Estimated by a model fitted to DFT

## monoclinic HfO2, complex of Mo in place of one Hf atom and a K_i interstitial
ML-estimated HSE06 results
Fermi-level-dependent binding energy at mid-gap: -0.06 eV